Estimates from a network trained on simulations for possibly hypothetical materials (not first-principles results):

ML-r2SCAN run on TiAl/Ge(001) contact finished: interface energy = 0.44 J/m²
ML-r²SCAN on a learned potential's paths run on Ga2Mg3O6 in I4/mmm, magnesium hopping between interstitial positions, ion charge: 2, path: the easiest finished: migration barrier = 0.68 eV
ML-r2SCAN run on AgP2ScZn in P3m1 finished: electronic permittivity = 16.6
ML-HSE06 run on N5Ta3 in Cmcm, interstitial hydrogen atom (H_i) (remark: further charges may be stable) finished: transition level above valence band (+1/0) = 2.29 eV
ML-r2SCAN run on amorphous CoNiB (atomic ratio Co:Ni:B = 56:11:33) (remark: a learned potential made the glass; the modulus is about 15% above a fully relaxed glass's) finished: Young's modulus = 199 GPa
ML-r2SCAN run on Ti9Ga2Al in P4/mmm finished: energy of formation = -0.32 eV/atom
ML-HSE06 + SOC run on MgS/In0.1875Ga0.8125P0.8125Sb0.1875 heterostructure, (110) orientation, at the in-plane lattice constant of In0.3125Ga0.6875As (remark: this method failed a lab check) finished: hole barrier from the first layer into the second = -2.34 eV
ML-HSE06 on a learned potential's paths run on PtSbSi in Pbca, silicon vacancy (Va_Si) diffusion, ion charge: 2, path: the easiest finished: migration barrier = 1.65 eV